Surrogate-model predictions for materials that may not exist

Calculations on Cu2P2Se3Te3 (P1) with ML-r2SCAN+rVV10 yield an energy separation to the next conduction band of the same spin of 0.1 eV.
Calculations on Sr6MnO8 (Fm-3m) with ML-r2SCAN+U yield an energy separation to the next conduction band of the same spin of 0.2 eV.
Calculations on SrMnF4 (I41/a) with ML-r2SCAN+U yield an energy separation to the next conduction band of the same spin of 1.6 eV.
Calculations on Mn2SnF6 (C2/m) with ML-r2SCAN+U yield an energy separation to the next conduction band of the same spin of 0.9 eV.
With ML-r²SCAN, we obtain for Mg3Ti2VN6 (P-1) an energy separation to the next conduction band of the same spin of 0.1 eV.
Calculations on K4SrU3O12 (Im-3m) with ML-r²SCAN yield an energy separation to the next conduction band of the same spin of 0.0 eV.
Calculations on Cr5Co2P2S10O2 (P-1) with ML-r2SCAN+U yield an energy separation to the next conduction band of the same spin of 0.0 eV.
Calculations on Tl3FeBr6 (P21/c) with ML-r2SCAN+U yield an energy separation to the next conduction band of the same spin of 0.0 eV.
With ML-r²SCAN, we obtain for CuAuVO5 (Cmme) an energy separation to the next conduction band of the same spin of 0.1 eV.
Calculations on Ba2CoMo3O12 (Cmc21) with ML-r2SCAN+U yield an energy separation to the next conduction band of the same spin of 0.0 eV.
With ML-r2SCAN+rVV10, we obtain for Cs2OsBr6 (I41/amd) an energy separation to the next conduction band of the same spin of 0.0 eV.
Calculations on Er4Sc5U2PSe16 (C2/c) with ML-r2SCAN+rVV10 yield an energy separation to the next conduction band of the same spin of 0.0 eV.
With ML-r2SCAN+U, we obtain for Ba2Pb2Mn3O10 (P1) an energy separation to the next conduction band of the same spin of 0.5 eV.
With ML-r2SCAN+U, we obtain for K2Rb3FeNi2AgF13 (C2/m) an energy separation to the next conduction band of the same spin of 0.0 eV.
Calculations on Ba4Pt2ZnMoO12 (C2/m) with ML-r²SCAN yield an energy separation to the next conduction band of the same spin of 0.0 eV.
Calculations on CoNbF6 (Cmmm) with ML-r2SCAN+U yield an energy separation to the next conduction band of the same spin of 0.0 eV.